orthorhombic Co6 Si1 Zn5 (No. 71) by ML-DFT-r2SCAN -> lowest plasmon 17.1 eV
La3Co4Al7 (C2/m) by ML-DFT-r2SCAN -> lowest plasmon 14.3 eV